Within ML-r2SCAN+rVV10, bilayer GeTe (remark: this method failed a lab check) is found to have an interfacial work of separation of 0.343 J m-2. Hf(0001) on Ta2O5(110) (B-type pentoxide structure) was studied in ML-r2SCAN+rVV10 (remark: this method failed a lab check), where its ideal work of separation (W_sep) equals 2.51 J m-2. Within ML-r2SCAN with HSE06 band edges, interstitial Hf in SrHfO3 (space group P212121) (remark: further charges may be stable) is found to have a trap level Et − Ev (0/1-) of 5.29 eV. Within ML-DFT (r2SCAN), Al3 Hf3 Ti2 Zn2 (space group Cmmm) is found to have a modulus of rigidity of 73 GPa. a film of InGaO₃(112̄0) on Hf(0001) was studied in ML-r2SCAN+rVV10 (remark: this method failed a lab check), where its separation work equals 4.17 J m-2. The (100) surface of Ca1 O8 Sb2 Zr1 (space group I4̄m2) was studied in ML-r2SCAN+rVV10, where its valence band maximum below the vacuum level equals 7.40 eV. Within ML-HSE06 + spin-orbit coupling, the Al₀.₁₈₇₅Ga₀.₈₁₂₅As₀.₂₅Sb₀.₇₅/GaAsSb (Sb fraction 0.5625) heterojunction, coherently strained to (001)-oriented GaSb (remark: this method failed a lab check) is found to have a hole barrier from Al₀.₁₈₇₅Ga₀.₈₁₂₅As₀.₂₅Sb₀.₇₅ into GaAs₀.₄₃₇₅Sb₀.₅₆₂₅ of -0.05 eV. Within ML-r2SCAN+rVV10, a film of Nb₃Au(111) on AuI(001) (remark: this method failed a lab check) is found to have a separation work of 1.97 J m-2. Within ML-hybrid DFT (HSE06), Al1 Cd1 K1 O3 (space group P1̄) is found to have a clamped-ion dielectric permittivity ε(∞) of 2.90. Within ML-r2SCAN+rVV10 with HSE06 band edges, a magnesium substitutional on zinc in Cd1 P2 Rb2 Zn1 (space group P6̄m2) (remark: further charges may be stable) is found to have a trap level Et − Ev (0/1-) of 1.39 eV. RaMgCr2O8 (space group P-3m1) was studied in ML-DFT (r2SCAN), where its modulus of rigidity equals 28.4 GPa. Within ML-hybrid DFT (HSE06), the (10-10) surface of Ba4FeRh2O9 (space group P321) (from the bulk band edges) is found to have a valence band maximum below the vacuum level of 3.47 eV. Within ML-r2SCAN+U, the (010) surface of Cs1 Fe1 Lu1 O3 (space group Cmcm) is found to have a valence band maximum below the vacuum level of 1.43 eV. Hf5 Ir5 Rh4 Ru6 (space group Cmc2₁) was studied in ML-DFT (r2SCAN), where its incompressibility equals 268 GPa. Within ML-DFT (r2SCAN), Sn and Ir on each other's sites in SrSn10Ir2Pt (space group P4mm) (charge: 0) is found to have a ΔE for site exchange of a nearby atom pair of 2.13 eV. La4 O12 Ti3 (space group R3̄) was studied in ML-DD-RSH-CAM with spin-orbit coupling, where its predicted band gap Eg equals 5.48 eV. Within ML-r2SCAN with HSE06's shift, Al₀.₆₄Ta₀.₃₆O₁.₈₆ glass (remark: a learned potential made the glass; this method failed a lab check) is found to have a predicted Tauc gap of 4.96 eV. silicon tantalum strontium yttrium oxynitride glass (Ta/(Si+Ta+Sr+Y) = 0.27, Sr/(Si+Ta+Sr+Y) = 0.2, Y/(Si+Ta+Sr+Y) = 0.13, N/(N+O) = 0.23) was studied in ML-DFT (r2SCAN) (remark: a learned potential made the glass), where its per-atom formation energy equals -2.67 eV atom⁻¹. The (101) surface of La1 Pd2 Si2 (space group P4/nmm) was studied in ML-DFT (r2SCAN), where its surface energy σ equals 1.37 J m-2. glassy Si<sub>6</sub>Sb<sub>11</sub>Se<sub>83</sub> (at.%) was studied in ML-r2SCAN+D3 (remark: a learned potential made the glass), where its predicted E_gap (excl. tail states) equals 1.40 eV. AgC₃O₂N₄H₃ (space group P1̄) was studied in ML-r2SCAN+rVV10, where its hole effective mass mp* equals 6.2 m₀. A missing thallium atom in Bi1 P2 Se6 Tl1 (space group P2₁) was studied in ML-r2SCAN+rVV10 with HSE06 band edges (remark: further charges may be stable), where its trap level Et − Ev (1+/0) equals 0.25 eV. The (010) surface of Hf1 O6 Ti2 (space group C2/m) was studied in an ML model of the study of adsorption in HSE06 (starting from r2SCAN's structures), where its Ead of F using HSE06 equals 1.24 eV. Al₀.₄₅Mg₀.₄₃Ti₀.₀₉Si₀.₀₃O₁.₃₄ glass was studied in ML-hybrid DFT (HSE06) (remark: a learned potential made the glass), where its predicted energy gap including band tails equals 4.66 eV. Cu2 O2 Zn1 (space group I4/mmm) was studied in ML-DFT (r2SCAN), where its static dielectric constant ε0 equals 8.4. Within ML-DFT (r2SCAN), ScMg6Al (space group P-6m2) is found to have a predicted band gap Eg of 0.00 eV. A neutral O vacancy in CsSc3O5 (space group R32) (O-rich) was studied in ML-r2SCAN+rVV10, where its formation energy E_f equals 6.68 eV. Within ML-DFT (r2SCAN), Li2 Mn1 O4 Zr1 (space group I4̄m2) is found to have a predicted band gap Eg of 1.38 eV. Within ML-hybrid DFT (HSE06), Ce1 O4 Th1 (space group Pmmn) is found to have a clamped-ion dielectric permittivity ε(∞) of 5.15. Within ML-DFT (r2SCAN), Pd3Ag4Au (space group Immm) is found to have a Drude plasma energy ħΩ_p of 5.93 eV. P2 S6 Sc1 (space group P6̄2m) was studied in ML-r2SCAN+rVV10, where its incompressibility equals 21.3 GPa. Ca3AgGa2 (space group P4/mmm) was studied in ML-DFT (r2SCAN), where its Drude plasma energy ħΩ_p equals 5.63 eV.